| crystal | theory | remark | formation energy per atom [eV per atom] |
|---|---|---|---|
| a-Co0.78B0.09Se0.13 | ML-DFT-r2SCAN | a learned potential made the glass | 0.03 |
| amorphous Cu47N38H15 at 2.370 g/cm³ | ML-r2SCAN+rVV10 | a learned potential made the glass | 0.32 |
| amorphous Cu62Si29La9 oxide | ML-r2SCAN+rVV10 | a learned potential made the glass | -2.14 |
| Mo0.81Ti0.12Ni0.07 metallic glass | ML-DFT-r2SCAN | a learned potential made the glass | 0.24 |
| a-Si0.52La0.32Ti0.16O1.84 | ML-r2SCAN+rVV10 | a learned potential made the glass | -3.31 |
| a-Co0.24Zr0.1Al0.09B0.57 | ML-DFT-r2SCAN | a learned potential made the glass | -0.22 |
| amorphous Ge71Pb29 oxide | ML-r2SCAN+rVV10 | a learned potential made the glass | -1.66 |
| amorphous C63Si22N11O4 at 2.986 g/cm³ | ML-r2SCAN+rVV10 | a learned potential made the glass | 0.09 |
| amorphous Ge32Te34Sb34 | ML-r2SCAN+rVV10 | a learned potential made the glass | 0.09 |
| a-SiYOxNy (Si:Y = 97:3, O:N = 19:81) | ML-r2SCAN+rVV10 | a learned potential made the glass | -1.40 |
| a-Te0.71Nb0.29O2.145 | ML-r2SCAN+rVV10 | a learned potential made the glass | -1.65 |
| a-Si0.29Sb0.28Te0.28Se0.15 | ML-r2SCAN+rVV10 | a learned potential made the glass | -0.01 |
| amorphous As47Ga19Se34 | ML-r2SCAN+rVV10 | a learned potential made the glass | -0.20 |
| a-Ti0.65Nb0.31Zn0.04O2.115 | ML-r2SCAN+rVV10 | a learned potential made the glass | -3.10 |
| amorphous Ni56Si31Y13 oxynitride with 42% N | ML-r2SCAN+rVV10 | a learned potential made the glass | -1.71 |
| Ti0.44Hf0.28Y0.14Si0.14 metallic glass | ML-DFT-r2SCAN | a learned potential made the glass | -0.11 |